Machine-learning estimates, not calculations

According to ML-r²SCAN+rVV10, TaN(10-10) [P-6m2] grown on cubic SiC2N4(100) (remark: this method failed a lab check: work of separation) has an interfacial work of separation of 1.42 J/m^2. At the ML-r²SCAN+rVV10 level, Imm2 SrSi6N8(010) on Pbcm TlF(100) shows an interfacial work of separation of 0.37 J/m^2. At the ML-r²SCAN+rVV10 level, Pm-3m BaSnO3(100) on Im-3 IrP3(100) shows an interfacial work of separation of 1.43 J/m^2. According to ML-r²SCAN+rVV10, cubic Ir3Ge7(110) grown on bcc Mo(110) has an interfacial work of separation of 3.86 J/m^2. According to ML-r²SCAN+rVV10, Tl(0001) deposited on GaN(10−10) (remark: this method failed its lab check) has an interfacial work of separation of 0.85 J/m^2. According to ML-r²SCAN+rVV10, rhombohedral LiRhO2(10-14) grown on orthorhombic CaZrO3(010) has an interfacial work of separation of 2.19 J/m^2. According to ML-r²SCAN+rVV10, β-Mn-type Mo3Al2C(100) grown on orthorhombic Nb2C(100) has an interfacial work of separation of 4.78 J/m^2. At the ML-r²SCAN+rVV10 level, chalcopyrite MgGeP2(100) grown on orthorhombic InGaN2(100) [wurtzite (11-20)] shows an interfacial work of separation of 1.61 J/m^2.